Compound & Symmetry & Functional & Remark & Result \\
\hline
TaPt2/α-Ga2O3(0001) interface & - & ML-r²SCAN with HSE06 band edges & this method failed a lab check & Schottky barrier to the conduction band 0.7 eV \\
Mo(111)–WSi2N4 monolayer interface & - & ML-r²SCAN+rVV10 with HSE06 band edges & this method failed a lab check & Schottky barrier to the conduction band 0.3 eV \\
Ti3Cu4/c-BN(001) interface & - & ML-r²SCAN with HSE06 band edges & this method failed a lab check & Schottky barrier to the conduction band 3.1 eV \\
LiY2Ta3O11 & P21/m & ML-r²SCAN, quasi-harmonic to first order & - & mean linear thermal expansion coefficient at room temperature from r2SCAN 8 ppm/°C \\
orthorhombic CsNdSiO4 & Pnma, #62 & ML-r2SCAN & - & E_form -3.1 eV/atom \\
K3AuO(110) with a LaH2(110) overlayer & - & ML-r²SCAN+rVV10 & this method failed a lab check & work of separation 1.1 J/m^2 \\
bilayer LuGaP2Se6 & - & ML-r²SCAN+rVV10 & this method failed a lab check & work of separation 0.25 J/m^2 \\
FeSn/SiGe(001) interface & - & ML-r²SCAN with HSE06 band edges & this method failed a lab check & Schottky barrier to the conduction band 0.7 eV \\